Within ML-r²SCAN+rVV10, chromium vanadium telluride (Cr2VTe4) (space group C2/m) is found to have a lowest unscreened intraband plasma energy over electric-field directions of 1.35 eV. Within ML-r²SCAN+rVV10, a film of Ti6Ge5(010) [Ibam] on Ba2ZnO3(001) [C2/c] is found to have an interface dipole Δ of 2.43 eV.